A fitted model's guesses.

ML-r2SCAN meta-GGA run on tetragonal Ca2ScP3Pt7 (P4/m, tetragonal), (111) face finished: workfunction = 4.2 eV